amorphous As34Se39S27 / ML-r2SCAN+rVV10 (remark: a learned potential made the glass) / density 3.8 g/cm^3
Cu2 Pt1 in P-3m1, No. 164 / ML-PBEsol / estimated VBM–CBM gap 0.0 eV
Sn3O2(SO4) in P21/m / ML-r2SCAN and r2SCAN+rVV10 / clamped-ion dielectric permittivity ε(∞) 4.2
KTi12Ga3C6O6 in P-62m / ML-r2SCAN / K_0 108 GPa
tetragonal zinc cyanamide (110)/cubic silicon(110) / ML-r2SCAN+rVV10 with HSE06 band edges / valence band offset of ZnCN2 with respect to Si -2.2 eV
amorphous boron (ρ = 2.729 g/cm³) / ML-r2SCAN+rVV10 (remark: a learned potential made the glass) / formation energy 0.2 eV per atom
amorphous indium-arsenic-tellurium (21 at.% In, 5 at.% As and 74 at.% Te) / ML-r2SCAN+rVV10 (remark: a learned potential made the glass) / density 5.8 g/cm^3
crystalline Nb3MoC4 on amorphous alumina / ML-r2SCAN (remark: a learned potential made the glass; this method failed a lab check) / EWF 4.1 eV
Na4UO5 in I4/m, (110) surface, from the bulk band edges / ML-HSE06 / ionization energy 5.4 eV
Ba1 O3 Zr1 in Pm-3m, No. 221, Ca-on-Zr substitution, under the most favorable growth conditions for the defect / ML-r2SCAN with HSE06 band edges (remark: further charges may be stable) / formation energy (E_F = E_g/2) 0.0 eV
interface of Si1−xGex (x = 0.75) with Si0.59375Ge0.34375Sn0.0625 grown on Si0.25Ge0.75(001) / ML-HSE06 + SOC (remark: this method failed a lab check) / valence band offset of Si0.25Ge0.75 with respect to Si0.59375Ge0.34375Sn0.0625 0.2 eV
ZrNi3/3C-SiC(001) contact / ML-r2SCAN / specific interface energy γ_i 1.4 J/m2
Gd1 H3 O3 in P63/m, No. 176 / ML-r2SCAN / average electron effective mass 0.7 m_e
Ba1 Mg1 Zn1 in C2/m, No. 12 / ML-r2SCAN / plasma energy 3.2 eV
TaAl3 on Si(110), with segregated Ge / ML-r2SCAN with HSE06 band edges (remark: this method failed a lab check) / n-type Schottky barrier height 0.5 eV
amorphous Ti18.3W7.9Al6.2Si2.1O49.2N16.4 / ML-r2SCAN with HSE06's shift (remark: a learned potential made the glass; this method failed a lab check) / estimated Tauc gap 3.4 eV
interface of InxAl1−xP (x = 0.875) with In0.625Al0.3125Ga0.0625As0.6875P0.3125 grown on In0.25Ga0.75As(001) / ML-HSE06 + SOC (remark: this method failed a lab check) / valence band offset of In0.875Al0.125P with respect to In0.625Al0.3125Ga0.0625As0.6875P0.3125 -0.3 eV
amorphous Ni69P31 oxide / ML-r2SCAN with HSE06's shift (remark: a learned potential made the glass; this method failed a lab check) / estimated Tauc gap 4.8 eV
In2 Pt3 in P63/mmc, No. 194, neutral vacant Pt site, platinum chemical potential at its upper limit / ML-r2SCAN / defect formation energy 1.2 eV
Ge1 Ho1 Li1 in P-62m, No. 189 / ML-r2SCAN (remark: without LO-TO splitting) / highest phonon wavenumber at q = 0 (without LO–TO splitting) 400 1/cm
Ca1 Mo7 S11 Se4 in P21/c, No. 14 / ML-r2SCAN+D4 / shear elastic modulus 26 GPa
ML antimony telluride in contact with 1T-TaSe2 / ML-r2SCAN+rVV10 with HSE06 band edges (remark: this method failed a lab check) / n-type Schottky barrier height 0.4 eV
interface of germanium with indium phosphide grown on GaAs(001) / ML-HSE06 + SOC (remark: this method failed a lab check) / conduction band offset of InP with respect to Ge -0.1 eV
Im-3m V(110) on P63/mmc YCuO2(11-20) / ML-r2SCAN+rVV10 with HSE06 band edges (remark: this method failed a lab check) / n-type Schottky barrier height 1.4 eV
Ba3 In8 Li2 Se16 in Cccm, No. 66 / ML-HSE06 / clamped-ion dielectric permittivity ε(∞) 5.9
(001) Co2 Dy1 Pd3 surface in C2/m, No. 12 / ML-r2SCAN / surface energy σ 1.6 J/m2
(10-2) C1 Te2 Y6 surface in P21/c, No. 14 / ML-r2SCAN / adsorption energy E_ads of H at the r2SCAN level -1.3 eV
Ga2 Mg13 in P-1, No. 2 / ML-r2SCAN / plasma energy 5.4 eV
monoclinic barium bismuthate (10-1) with a C49 zirconium disilicide (010) overlayer / ML-r2SCAN+rVV10 with HSE06 band edges (remark: this method failed a lab check) / n-type Schottky barrier height -0.3 eV
amorphous Si43Sr27La17Ta13 oxide / ML-r2SCAN (remark: a learned potential made the glass) / estimated bandgap with tail states 4.3 eV
orthorhombic aluminum tetraoxycarbide (110)/β-BaCu4S3(010), lattice match 2 / ML-r2SCAN+rVV10 with HSE06 band edges / valence band offset of Al4CO4 with respect to BaCu4S3 -2.3 eV
As2 Bi1 In1 in I-42d, No. 122 / ML-r2SCAN+rVV10 / orientation-averaged linear expansion coefficient α(300 K) 5 10⁻⁶/K